Estimates, from a fitted model

For comparison, CrO$_6$Sb$_2$ has an ML-estimated average atomic volume of 11.0 Å³.
TeB | ML-estimated formation enthalpy | 0.00 eV/atom